Learned estimates of DFT results for possibly hypothetical materials.

- Tl₄Y₃SbS₈ (No. 166): ML-r2SCAN + SOC spin splitting of the valence band 0.00 meV
- LiAgSe (No. 31): ML-r²SCAN energy separation between the two highest valence bands 0.115 eV
- HoNa₃ (No. 62): ML-r²SCAN universal elastic anisotropy (AU) 1.72
- In₃AgSiSe₇ (No. 173): ML-r2SCAN+rVV10 highest zone-center longitudinal optical phonon frequency 453 cm^-1
- In₃Ir₂Zn₃ (No. 189): ML-r²SCAN ρ0λ product 14.2 ×10⁻¹⁶ Ω m²
- FeTe12Ir4Rh (C2/m): ML-r²SCAN product of bulk resistivity and mean free path (ρ0λ) along the optimal axis 35.8 ×10⁻¹⁶ Ω m²
- DyOs₂Si₂ (No. 139): ML-r²SCAN (remark: 4f moments left out) Fermi-level spin polarization magnitude 4.8 %
- film of orthorhombic MgB₇(010) on cubic Cu₃NbSe₄(110): ML-r2SCAN+rVV10 with HSE06 band edges barrier height for electrons going from Cu₃NbSe₄ to MgB₇ 0.47 eV